Machine-learning estimates for possibly hypothetical materials (not first-principles results)

Task: estimate the ML-r2SCAN result for CaMg3TiN4 (Cm, no. 8) (absolute temperature 300 K).
Answer: median τ of heat-carrying phonons 7 ps

Q: What does ML-r2SCAN+rVV10 give for ZnInGeAs3 (C2221) (at 300 K)?
A: The median τ of heat-carrying phonons is 96 ps.